{"formula": "P2_1/c La2SiO5 (100)/P4_2/mnm TiO2 (100)", "xc": "ML-r²SCAN+rVV10 with HSE06 band edges", "valence-band edge of the film above that of the substrate [eV]": 0.73}
{"formula": "C2/c LiTa3O8 (010)/Pna2_1 ZnSiN2 (010)", "xc": "ML-r²SCAN+rVV10 with HSE06 band edges", "valence-band edge of the film above that of the substrate [eV]": -1.62}
{"formula": "P-62m SrP(10-10) on I4/mcm AgAuF4(100)", "xc": "ML-r²SCAN+rVV10 with HSE06 band edges", "valence-band edge of the film above that of the substrate [eV]": 1.25}
{"formula": "Cmce Ba2PdF6 (100)/P4_12_12 SiO2 (001)", "xc": "ML-r²SCAN+rVV10 with HSE06 band edges", "valence-band edge of the film above that of the substrate [eV]": 1.71}